To the reader: each result here is what a machine-learned model estimates the named functional would give, not a calculation or measurement. Some random noise has been added.

According to surrogate HSE06, the defect-pair binding energy (all species neutral, positive for attraction) for a single Ti interstitial and Ru at an interstitial site in adjacent positions in the Si2N2O (Cmc21) lattice equals 3.1 eV.
Method: surrogate r2SCAN; property: bulk-to-interface transfer energy (dopant energy at the best interface site minus that in the semiconductor); structure: the PdCu3 (relaxed from COD 5910109)/Si(111) heterointerface hosting B at an interstitial site (remark: an idealized interface); value: -2.7 eV.
The surrogate r2SCAN prediction for the interfacial work of separation of the Mo(110)-on-Mo-ended SrMoO3(001) (cubic perovskite structure) interface carrying 4.8 atoms/nm² of B (remark: not checked against measurements) is 3.1 J/m².
As for substitutional Sb on the As site next to the Mo interstitial in AlAs (F-43m), the binding energy (separated minus paired, all defects neutral) with surrogate HSE06 comes out at 0.70 eV.
In the case of the nearest-neighbour pair of the Bi_Te substitutional defect and an extra F atom on the monolayer in monolayer MoTe2, the neutral-pair binding energy (positive when the pair is more stable than its separate neutral parts) from surrogate HSE06 is 1.1 eV.
In the surrogate r2SCAN+rVV10 description of the Rh(111)/TiSi(110) (FeB structure) interface with C at a coverage of 3/4 ML (remark: this method has passed no lab check, and failed one on pairs that react), the relaxed interfacial work of separation is 2.9 J/m².
This section concerns a single vanadium interstitial at the boundary between Si(111) and a film of Hf3Si2 (U3Si2 type) (remark: an idealized interface), whose segregation energy (energy change on moving the dopant from inside the semiconductor to its most stable interface site) in surrogate r2SCAN is -2.36 eV.
The surrogate HSE06 value of the pair stabilization energy (energy saved by combining two neutral defects into a neutral complex) for the 1NN complex of a vacancy left by a missing Zr atom with Ta occupying one Zr site in ZrO2 is 3.61 eV.
Modelling the defect in germanium made by adding interstitial H to a cluster of four Be substituted next to a vacancy with surrogate HSE06, one finds that the trapping energy (energy released when the neutral cluster binds one more neutral interstitial) is 1.7 eV.
The surrogate HSE06 data give the binding energy for a pair of adjacent defects in C comprising one Zn atom in an interstitial position and the Pt_i defect (remark: all defects neutral) as 3.7 eV.
For the Tl(0001)/B-ended W2B(001) (CuAl2 structure) junction incorporating Si at a dose of 3.2e14 cm^-2 (remark: this method has passed no lab check, and failed one on pairs that react), the relaxed separation work expected from surrogate r2SCAN+rVV10 is about 1.5 J/m².
Surrogate HSE06 puts the trapping energy (energy released when the neutral cluster binds one more neutral interstitial) for an extra Co atom between lattice sites bound to a vacancy whose nearest neighbours include three Sn in Ge at 2.2 eV.
Within surrogate r2SCAN, the interfacial work of separation for an interface holding a sheet density of 1.1e15 Cl atoms per cm² between RuAl(110) and YAlO3(100) (orthorhombic perovskite structure) (remark: not checked against measurements) comes to 0.4 J/m2.
System: substitutional Ti on the Si site in the first coordination shell of substitutional S on the Si site in Si (remark: all defects neutral); functional: surrogate HSE06; pair binding energy: 1.8 eV.
Within surrogate r2SCAN, the dopant segregation energy (positive if the dopant prefers the semiconductor interior to every interface site) for an extra Sc atom between lattice sites at the Nb3Pt/Si(001) interface (remark: an idealized interface) comes to -2.58 eV.
Note on the Ga/Si(111) heterointerface hosting a single vanadium interstitial (remark: an idealized interface): interface segregation energy with surrogate r2SCAN is about -1.6 eV.
Property: binding energy (neutral pair relative to its separate neutral parts, positive if bound); system: a complex of a single Sr atom replacing Si and Pt substituting for Ge at nearest-neighbour separation in SiGe (F-43m); surrogate HSE06 value: 1.8 eV.
The value we adopt for the surrogate HSE06 association energy (energy released on pairing, with all species neutral) of a complex of S at a site normally held by O and the Ba_Ga substitutional defect at nearest-neighbour separation in β-Ga2O3 is -0.7 eV.
